Output of a DFT surrogate for possibly hypothetical materials

According to ML-PBEsol, orthorhombic BaPtInSn$_2$ (Imm2) has an incompressibility of 65 GPa.
According to ML-r2SCAN+rVV10, Y$_2$C$_3$ (110) (I-43d) covered by PaIr$_3$ (100) (Pm-3m) (remark: this method failed a lab check) has an ideal work of separation (W$_{sep}$) of 4.16 J m-2.
At the ML-r²SCAN level, the CaAl$_2$/ZnSe (001) metal-semiconductor junction shows an interfacial energy γ of -0.99 J m-2.
According to ML-r²SCAN, tetragonal Rh$_2$TaMn (P4mm) has an incompressibility of 200 GPa.
According to ML-r2SCAN with HSE06 band edges, chromium incorporated on the niobium sublattice in hexagonal Mg$_4$Nb$_2$O$_9$ (P6$_3$/m) (remark: further charges may be stable) has a (+1/0) level relative to the valence band maximum of 1.68 eV.
At the ML-r²SCAN level, tetragonal Mn$_3$Pd$_{12}$Pt (P4/mmm) shows an estimated bandgap of 0.00 eV.
According to ML-r2SCAN+rVV10 with HSE06 band edges, Pnma SrCO3(101) on P4mm BaTiO3(110) has a valence band offset ΔE$_v$ (positive if lower in BaTiO$_3$) of -0.72 eV.
According to ML-r2SCAN with HSE06 band edges, zirconium incorporated on the terbium sublattice in tetragonal Tb$_2$Ti$_2$O$_5$S$_2$ (I4/mmm) (at the chemical potential limit most favorable to the defect) (remark: further charges may be stable) has an E$_{form}$ (E$_F$ at midgap) of -0.32 eV.
At the ML-HSE06 + SOC level, the junction between In$_{0.3125}$Ga$_{0.6875}$As$_{0.75}$Sb$_{0.25}$ and InAs, pseudomorphic on AlAs(001) (remark: this method failed a lab check) shows a valence band offset ΔE$_v$ (positive if lower in InAs) of 0.17 eV.
According to ML-r²SCAN, TiNbTl (I4/mmm) has an intraband plasma frequency of 3.55 eV.
According to ML-HSE06, Al on Ge's site in MgGeO3 (C2/c) (remark: further charges may be stable) has a (0/−1) level relative to the valence band maximum of 1.10 eV.
At the ML-HSE06 level, F vacancy in BaPb2GaO4F (I4/mcm) (remark: further charges may be stable) shows a (0/−1) level relative to the valence band maximum of 3.35 eV.
According to ML-r2SCAN with hybrid band edges, amorphous Al$_{0.6}$Hf$_{0.4}$O$_{1.24}$N$_{0.31}$ on top of 4H-SiC (remark: a learned potential made the glass; this method failed a lab check) has a conduction band offset ΔE$_c$ (positive if lower in 4H-SiC) of 0.71 eV.
At the ML-r²SCAN level, a neutral Hf vacancy in ZnHf2O5 (Pca21) (Hf-rich) shows a ΔE$_f$ of 15.20 eV.
At the ML-r²SCAN level, orthorhombic Sc$_2$Ga$_2$Zn (Fdd2) shows a G of 55 GPa.
According to ML-HSE06, Ac2CoCrO6 (Pc) has an estimated bandgap of 2.68 eV.